Within ML-r²SCAN, tetragonal In4Al2Ba3Te12 (space group P4mm, tetragonal) is found to have a bulk modulus K of 22 GPa. amorphous Al24.4Si10Nb2.6O63 was studied in ML-r2SCAN+rVV10 (remark: a learned potential made the glass), where its formation energy equals -3.1 eV atom⁻¹. trigonal Au2RbCs3H6 (space group P-3m1, trigonal) was studied in ML-r2SCAN+rVV10, where its modulus of elasticity in shear equals 6 GPa. Within ML-r²SCAN, tetragonal V4MoFe (0 0 1) (space group P4/mmm, tetragonal) is found to have a surface energy σ of 2.8 J/m^2. Within ML-r²SCAN, tetragonal RhBe2Al2 (space group I4/mmm, tetragonal) is found to have a modulus of elasticity in shear of 81 GPa. N on O's site in Mg2V2O7 (space group P21/c) (in the growth that favours it most) was studied in ML-r2SCAN with HSE06 band edges (remark: further charges may be stable), where its defect formation energy at mid-gap equals 3.8 eV. Within ML-r²SCAN, monoclinic Bi5K11O12 (0 1 0) (space group Cm, monoclinic) is found to have a VBM depth below vacuum of 3.0 eV. orthorhombic Fe2YSbO6 (space group Cmcm, orthorhombic) was studied in ML-r²SCAN, where its bulk modulus K equals 142 GPa. amorphous Al17.6Si14.9Mg5.7O61.8 was studied in ML-r2SCAN+rVV10 (remark: a learned potential made the glass), where its mass density (ρ) equals 2.8 g/cm3. Within ML-r2SCAN+rVV10 with HSE06 band edges, a HfTe2 contact to antimonene monolayer (remark: this method failed a lab check) is found to have an electron barrier height of 1.4 eV. monoclinic Pb15Ti16O48C (1 1 -1) (space group C2, monoclinic) was studied in ML-r²SCAN, where its surface energy σ equals 0.8 J/m^2. tetragonal Cu4YSbP30 (space group P4/n, tetragonal) was studied in ML-r²SCAN, where its low-frequency dielectric constant equals 14. Within ML-r²SCAN, the interface between crystalline V3NbC4 and a-HfO2 (remark: a learned potential made the glass; this method failed a lab check) is found to have an effective workfunction Φ_eff of 4.4 eV. Within ML-r²SCAN, the amorphous SiO2/HfO2 interface modified by an oxide layer of 75 at.% Mg and 25 at.% Sc on a cation basis (remark: a learned potential made the glass; this method failed a lab check; the HfO2 is largely crystalline) is found to have a V_th shift of -0.31 V. monoclinic C10H14O3S2 (space group P21, monoclinic) was studied in ML-r2SCAN+rVV10, where its bulk modulus K equals 11 GPa. Li2CN2 (101) grown on cubic CdSe (110), lattice match 3 was studied in ML-r2SCAN+rVV10 (remark: this method failed a lab check), where its work of separation (WoS) equals 0.4 J/m^2. orthorhombic MgLi6O4 (space group Cmcm, orthorhombic) was studied in ML-r²SCAN, where its low-frequency dielectric constant equals 9. Within ML-r²SCAN, monoclinic V2BaO6 (0 0 1) (space group C2/m, monoclinic) is found to have a surface energy σ of 0.4 J/m^2. V3Co2Au2 (space group I4/mmm) was studied in ML-r²SCAN, where its modulus of elasticity in shear equals 53 GPa. Within ML-r2SCAN+rVV10, a neutral missing N atom (v(N)) in cubic Al4Sb3N (space group P-43m, cubic) (in the nitrogen-rich limit) is found to have an E_f of 2.8 eV. Within ML-PBEsol, the (10-14) surface of Ge2NbO6 (space group R-3m) is found to have a surface energy σ of 0.4 J/m^2. Within ML-PBEsol, monoclinic Ta8C2N3 (space group C2/m, monoclinic) is found to have a modulus of elasticity in shear of 155 GPa. Within ML-r²SCAN, HfNb3C3 (space group Pm-3m) is found to have a ΔH_f of -0.6 eV atom⁻¹. trigonal GaNH2 (space group P3m1, trigonal) was studied in ML-r2SCAN+rVV10, where its modulus of elasticity in shear equals 27 GPa. Within ML-r²SCAN, tetragonal NiCaSe2 (0 0 1) (space group P4/nmm, tetragonal) is found to have a surface energy σ of 0.3 J/m^2. Within ML-r²SCAN, tetragonal Ba2Si5Sn3O16 (space group I4/mmm, tetragonal) is found to have a bulk modulus K of 84 GPa. Within ML-r²SCAN, a neutral missing Se atom (v(Se)) in trigonal Ca2Sb2Se5 (space group P-3m1, trigonal) (in the selenium-rich limit) is found to have an E_f of 2.1 eV. Within ML-r2SCAN+rVV10, Rb3Au3Sb2 (space group R-3m) is found to have a directionally averaged lattice thermal conductivity κ_l at 300 K for a monoisotopic composition (Peierls–Boltzmann equation, r2SCAN) of 0.4 W m-1 K-1. Si5H4C4O4 (space group P-3m1) was studied in ML-r²SCAN, where its electronic contribution to the dielectric constant from r2SCAN equals 3.2. Within ML-HSE06, a missing B atom (v(B)) in tetragonal Mg2B24N (space group P-4n2, tetragonal) (remark: further charges may be stable) is found to have a transition level ε(+/0) measured from the VBM of 0.4 eV. cubic AcCe2LaN4 (space group P-43m, cubic) was studied in ML-r²SCAN, where its Drude plasma energy ħΩ_p equals 1.9 eV. amorphous germanium-antimony-tellurium-selenium (18 at.% Ge, 35 at.% Sb, 24 at.% Te and 23 at.% Se) was studied in ML-r2SCAN+rVV10 (remark: a learned potential made the glass), where its formation energy equals 0.0 eV atom⁻¹.